* RbSnCl3 (Pnma), (001) surface: ML-DFT (r2SCAN) ionization potential (IP) 6.01 eV
* CaBr2·6H2O (P321): ML-r²SCAN and HSE06 low-frequency dielectric constant 6.9
* Ba2NiPtN (P4/mmm): ML-DFT (PBEsol) resistivity ρ at 300 K 21.1 μΩ cm
* a-Si0.67Ca0.14Mg0.13B0.06O1.074N0.418: ML-r²SCAN+rVV10 (remark: a learned potential made the glass) gravimetric density 2.68 g/cc
* monoclinic AlLa2Ge2 (C2/c, #15): ML-DFT (r2SCAN) shear modulus G 41.0 GPa
* monolayer MoSe2 on an In(001) electrode: ML-r²SCAN+rVV10 unrelaxed work of adhesion 0.41 J/m²
* LaScTeO6 (P-31c): ML-r²SCAN+U (remark: without LO-TO splitting) top zone-centre optical mode 718 1/cm
* cubic Ir2Ti (Fd-3m, #227), (211) facet: ML-DFT (r2SCAN) workfunction 4.64 eV
* tetragonal RhNb10Ta5Sr3O35 (P4, #75): ML-DFT (r2SCAN) formation energy per atom -2.90 eV/atom
* amorphous B50Ge33W17 oxide: ML-r²SCAN+rVV10 (remark: a learned potential made the glass) gravimetric density 3.42 g/cc
* GeSn (Sn fraction 0.125)/SiGe (Ge fraction 0.15625) interface, pseudomorphic on Si0.5Ge0.5(001): ML-HSE06+SOC (remark: this method failed a lab check) valence-band edge of Ge0.875Sn0.125 above that of Si0.84375Ge0.15625 0.97 eV
* LaSc0.5Lu0.5O3/LaSc0.75Lu0.25O3 on SrSnO3(001): an ML model of a dielectric-dependent hybrid+SOC (remark: this method failed a lab check) valence-band edge of LaSc0.5Lu0.5O3 above that of LaSc0.75Lu0.25O3 0.06 eV
* rhombohedral P (R-3m, #166), isolated S solute atom: ML-r²SCAN+rVV10 solution enthalpy referenced to the pure solute element 0.25 eV
* orthorhombic CuBiO2 (Immm, #71): ML-r²SCAN and HSE06 low-frequency dielectric constant 22.0
* rhombohedral Mo2Bi2Cu3Al3O10 (R3m, #160): ML-r²SCAN+U compression modulus 151 GPa
* triclinic C12H8S4 (P-1, #2): ML-r²SCAN+rVV10 formation energy per atom 0.10 eV/atom
* cubic MoC (Fm-3m, #225): ML-DFT (r2SCAN) (remark: without LO-TO splitting) top zone-centre optical mode 358 1/cm
* film of Ta2N(0001) [P-31m] on SrCuAs(10-10) [P6_3/mmc]: ML-r²SCAN+rVV10 (remark: this method failed a lab check) work of separation W_sep 2.52 J/m²
* monoclinic Mg12SbAs7O32 (Pm, #6): ML-DFT (r2SCAN) (remark: without LO-TO splitting) top zone-centre optical mode 900 1/cm
* Al3Ru gate on SiO2: ML-DFT (r2SCAN) (remark: a learned potential made the glass; this method failed a lab check) effective work function 3.92 eV
* crystalline MoAlN2 on amorphous HfSiO4: ML-DFT (r2SCAN) (remark: a learned potential made the glass) unrelaxed W_sep 1.68 J/m²
* a-Ge41Sb12S47 (at.%): ML-r²SCAN+rVV10 (remark: a learned potential made the glass) Young's modulus (Y) 33.3 GPa
* hexagonal Y5Ge3 (P6_3/mcm, #193), (11-22) facet: ML-DFT (PBEsol) surface energy σ 1.26 J/m²
* TiFe/c-BN(110) contact: ML-r²SCAN with HSE06 band edges (remark: this method failed a lab check) Ec − EF at the interface 3.11 eV